| Compound | Space group | System | Method | Remark | (+1/0) level relative to the valence band maximum [eV] |
|---|---|---|---|---|---|
| Sb₂S₆O₂₁ | P1̄ | chlorine-for-oxygen substitution (Cl_O) | ML-r2SCAN+rVV10 with HSE06 band edges | further charges may be stable | 2.9 |
| CaIn2O4 | Fd-3m | Br on O's site | ML-r2SCAN with HSE06 band edges | further charges may be stable | 3.5 |
| CaMg₃SiN₄ | I4₁/a | phosphorus-for-silicon substitution (P_Si) | ML-hybrid DFT (HSE06) | further charges may be stable | 3.5 |
| Cs₂CuCdGaS₄ | Ima2 | cadmium-on-gallium antisite (Cd_Ga) | ML-r2SCAN+rVV10 with HSE06 band edges | further charges may be stable | 0.4 |
| Sc3Sb2Te5 | I-43m | O on Te's site | ML-r2SCAN with HSE06 band edges | further charges may be stable | 0.2 |
| Ba₃Mg₃TiBeN₆ | P1 | vacancy on the nitrogen sublattice (V_N) | ML-r2SCAN with HSE06 band edges | further charges may be stable | 2.4 |
| ZnO | F4̄3m | hydrogen interstitial (Hᵢ) | ML-r2SCAN with HSE06 band edges | further charges may be stable | 2.4 |
| K₂UO₄ | I4/mmm | iodine-for-oxygen substitution (I_O) | ML-r2SCAN with HSE06 band edges | further charges may be stable | 2.3 |